ML estimates for real and hypothetical materials (not calculations).

At the ML-DFT-r2SCAN level, RbNaAl2Ge4O12 (space group P21) shows a hole effective mass m_h* of 11.0 m_0.
According to an ML model of a calculation of effective masses (r2SCAN on HSE06's structure, without spin-orbit coupling), the cadmium selenide CdSe (space group P3_221) has a mean hole effective mass m_h* of 0.82 m_0.
According to ML-r2SCAN+U, NaNiP3S9 (space group R3) has a hole effective mass m_h* of 4.2 m_0.
According to ML-r2SCAN+rVV10, LaMn2InCuTe6Pb (space group P-1) has a hole effective mass m_h* of 0.85 m_0.
According to ML-DFT-r2SCAN, SrMg(CO3)2 (space group R-3) has a hole effective mass m_h* of 4.6 m_0.
According to ML-r2SCAN+U, Sr2PtAsO6 (space group I4/mmm) has a hole effective mass m_h* of 1.94 m_0.
According to ML-r2SCAN+rVV10, C5H6ClN3 (space group P2_1/c) has a hole effective mass m_h* of 5.8 m_0.
According to ML-r2SCAN+rVV10, Ar3Cs4CuAgP2 (space group C2/m) has a hole effective mass m_h* of 2.17 m_0.
At the ML-r2SCAN+U+rVV10 level, the sodium rubidium iron bromide NaRbFeBr4 (space group P-1) shows a hole effective mass m_h* of 16.8 m_0.
According to ML-DFT-r2SCAN, C6H6NNaO3S (space group P2_1/c) has a hole effective mass m_h* of 8.2 m_0.
At the ML-r2SCAN+rVV10 level, InV2O2F9 (space group P312) shows a hole effective mass m_h* of 13.6 m_0.
At the ML-DFT-r2SCAN level, AcP3O6 (space group Ibam) shows a hole effective mass m_h* of 1.64 m_0.
At the ML-DFT-r2SCAN level, BiSc3(BO3)4 (space group R32) shows a hole effective mass m_h* of 2.50 m_0.
At the ML-r2SCAN+rVV10 level, the palladium platinum sulfide Pd3PtS4 (space group I222) shows a hole effective mass m_h* of 1.14 m_0.
According to ML-r2SCAN+rVV10, Cd3SiTe4Mo9S21 (space group C2/m) has a hole effective mass m_h* of 1.91 m_0.
According to ML-r2SCAN+rVV10, UICl2 (space group Cmcm) has a hole effective mass m_h* of 9.1 m_0.
According to ML-r2SCAN+U, Ca3Mo2Si3O12 (space group Ia-3d) has a hole effective mass m_h* of 5.8 m_0.
At the ML-r2SCAN+rVV10 level, the silver bismuth sulfide AgBi3S5 (space group C2/m) shows a hole effective mass m_h* of 0.56 m_0.
According to ML-r2SCAN+U, the magnesium manganese vanadium oxide MgMnV4O12 (space group P1) has a hole effective mass m_h* of 10.5 m_0.
At the ML-r2SCAN+rVV10 level, the sodium lutetium titanium telluride Na3Lu2TiTe6 (space group C2/m) shows a hole effective mass m_h* of 3.9 m_0.
According to ML-DFT-r2SCAN, Cs4Li8As3N9 (space group P-1) has a hole effective mass m_h* of 3.3 m_0.
At the ML-r2SCAN+rVV10 level, the rubidium zinc chloride RbZnCl3 (space group Pnma) shows a hole effective mass m_h* of 4.1 m_0.
According to ML-DFT-r2SCAN, the hafnium titanium tin oxide Hf4TiSn3O16 (space group P1) has a hole effective mass m_h* of 3.4 m_0.
According to ML-r2SCAN+rVV10, the rubidium manganese titanium sulfide Rb2MnTiS4 (space group Fddd) has a hole effective mass m_h* of 4.9 m_0.